A fitted model's guesses.

Q: What does ML-r2SCAN+rVV10 with HSE06 band edges give for the AlPO4(10−12)–V(110) interface?
A: The E_c − E_F at the interface is 2.77 eV.

Q: What does ML-r2SCAN+rVV10 with HSE06 band edges give for the baddeleyite-type ZrO2(001)–TiN(001) interface?
A: The E_c − E_F at the interface is 0.87 eV.

Q: What does ML-r2SCAN+rVV10 with HSE06 band edges give for Pt(111) on ZnO(10−10) (wurtzite structure)?
A: The E_c − E_F at the interface is 0.72 eV.

Q: What does ML-r2SCAN+rVV10 with HSE06 band edges give for Cu(001) on Ca-ended CaTiO3(010) (orthorhombic perovskite structure)?
A: The E_c − E_F at the interface is 0.96 eV.

Q: What does ML-r2SCAN+rVV10 with HSE06 band edges give for the SrO(001)–Al(001) interface?
A: The E_c − E_F at the interface is 1.36 eV.

Task: estimate the ML-r2SCAN+rVV10 with HSE06 band edges result for Cu3Au(111) on ZrSiO4(101) (zircon structure).
Answer: E_c − E_F at the interface 3.22 eV

Task: estimate the ML-r2SCAN+rVV10 with HSE06 band edges result for the KCl(001)–CuAu(101) interface.
Answer: E_c − E_F at the interface 3.15 eV

Q: What does ML-r2SCAN+rVV10 with HSE06 band edges give for the Hf-terminated SrHfO3(010)–K(110) interface?
A: The E_c − E_F at the interface is 0.78 eV.

Q: What does ML-r2SCAN+rVV10 with HSE06 band edges give for the BeAl2O4(100)–Ag(001) interface?
A: The E_c − E_F at the interface is 5.27 eV.

Q: What does ML-r2SCAN+rVV10 with HSE06 band edges give for the ZnTiO3(10−14)–Rh(111) interface?
A: The E_c − E_F at the interface is 1.75 eV.

Q: What does ML-r2SCAN+rVV10 with HSE06 band edges give for Sc(0001) on Ga2O3(0001) (corundum structure)?
A: The E_c − E_F at the interface is 0.25 eV.

Q: What does ML-r2SCAN+rVV10 with HSE06 band edges give for the corundum-type In2O3(11−20)–Ni(001) interface?
A: The E_c − E_F at the interface is -0.47 eV.

Q: What does ML-r2SCAN+rVV10 with HSE06 band edges give for Ni(001) on ZnTiO3(10−14) (ilmenite structure)?
A: The E_c − E_F at the interface is 1.45 eV.

Q: What does ML-r2SCAN+rVV10 with HSE06 band edges give for the Si2N2O(010)–Cr(110) interface?
A: The E_c − E_F at the interface is 3.78 eV.

Q: What does ML-r2SCAN+rVV10 with HSE06 band edges give for the Sr-terminated SrHfO3(101)–Y(0001) interface?
A: The E_c − E_F at the interface is 1.15 eV.

Task: estimate the ML-r2SCAN+rVV10 with HSE06 band edges result for the Li3PO4(010)–Rh(111) interface.
Answer: E_c − E_F at the interface 4.51 eV